ML-r²SCAN+rVV10 gives tetragonal NiSi3P4(101) on a rhombohedral CuInO2(11-20) substrate (remark: this method failed a lab check) an interfacial work of separation of 1.64 J m-2. ML-r²SCAN+rVV10 predicts that fcc Al(111) on a β-Mo2N(100) substrate (remark: this method failed a lab check) has an interfacial work of separation of 2.86 J m-2. ML-r²SCAN+rVV10 gives hexagonal WN(10-12) on a rock-salt CdO(100) substrate (remark: this method failed a lab check) an interfacial work of separation of 2.97 J m-2. ML-r²SCAN+rVV10 gives rhombohedral GeTe(11-20) on a cubic CsH(100) substrate (remark: this method failed a lab check) an interfacial work of separation of 0.25 J m-2. ML-r²SCAN+rVV10 predicts that anti-Ruddlesden–Popper Ca4Bi2O(001) on a cubic ZrO2(110) substrate, coincidence cell 3 (remark: this method failed a lab check) has an interfacial work of separation of 1.05 J m-2. ML-r²SCAN+rVV10 gives C2/m Ga2O3(100) on P63/mmc Ru(0001), fit 2 (remark: this method failed a lab check) an interfacial work of separation of 1.59 J m-2. ML-r²SCAN+rVV10 predicts that P63/mmc Zr(0001) on F-43m CdSe(100) (remark: this method failed a lab check) has an interfacial work of separation of 2.61 J m-2. ML-r²SCAN+rVV10 predicts that Fm-3m Xe(111) on I4/mcm Fe2B(101) (remark: this method failed a lab check) has an interfacial work of separation of 0.25 J m-2. ML-r²SCAN+rVV10 predicts that P6/mmm YGa2(11-20) on P6/mmm HfB2(11-20) (remark: this method failed a lab check) has an interfacial work of separation of 3.29 J m-2. ML-r²SCAN+rVV10 gives C2/m Gd3BiO3(100) on Cmc21 SrBi2Ta2O9(100) (remark: this method failed a lab check) an interfacial work of separation of 1.83 J m-2. ML-r²SCAN+rVV10 gives B2 TbMg(110) on a tetragonal BaAu2O4(110) substrate (remark: this method failed a lab check) an interfacial work of separation of 5.73 J m-2. ML-r²SCAN+rVV10 predicts that Fm-3m KF(100) on I4/mmm TiGa3(112) (remark: this method failed a lab check) has an interfacial work of separation of 0.47 J m-2. ML-r²SCAN+rVV10 gives orthorhombic SrSn(111) on a cubic MgPd(110) substrate (remark: this method failed a lab check) an interfacial work of separation of 1.58 J m-2. ML-r²SCAN+rVV10 gives rhombohedral Sb(0001) on a cubic Cu3Au(111) substrate (remark: this method failed a lab check) an interfacial work of separation of 1.26 J m-2. ML-r²SCAN+rVV10 gives Fm-3m TiN(100) on Pnma YScO3(100), fit 2 (remark: this method failed a lab check) an interfacial work of separation of 1.41 J m-2. ML-r²SCAN+rVV10 predicts that orthorhombic LaRh(010) on a hexagonal ZnO(10-10) substrate (remark: this method failed a lab check) has an interfacial work of separation of 2.01 J m-2. ML-r²SCAN+rVV10 predicts that cubic ScF3(110) on a perovskite YScO3(001) substrate, coincidence cell 2 (remark: this method failed a lab check) has an interfacial work of separation of 2.32 J m-2. ML-r²SCAN+rVV10 predicts that Im-3m Na(110) on F-43m CdS(100) (remark: this method failed a lab check) has an interfacial work of separation of 1.27 J m-2. ML-r²SCAN+rVV10 predicts that L10 NbIr(101) on a δ-Ni2Si(001) substrate (remark: this method failed a lab check) has an interfacial work of separation of 4.42 J m-2. ML-r²SCAN+rVV10 gives cubic ScPt(111) on a triclinic Ca2V2O7(001) substrate (remark: this method failed a lab check) an interfacial work of separation of 1.78 J m-2. ML-r²SCAN+rVV10 predicts that hexagonal PdTe(0001) on a trigonal BaMg2As2(0001) substrate, coincidence cell 2 (remark: this method failed a lab check) has an interfacial work of separation of 1.18 J m-2. ML-r²SCAN+rVV10 gives P-3m1 CaMg2As2(0001) on Fd-3m Ge(110), fit 4 (remark: this method failed a lab check) an interfacial work of separation of 0.88 J m-2. ML-r²SCAN+rVV10 gives TiO2(112) [I41/amd] on a cubic ZnAl2O4(100) substrate, coincidence cell 2 (remark: this method failed a lab check) an interfacial work of separation of 3.08 J m-2. ML-r²SCAN+rVV10 predicts that hexagonal TaS2(0001) on a tetragonal CaHCl(001) substrate (remark: this method failed a lab check) has an interfacial work of separation of 0.24 J m-2.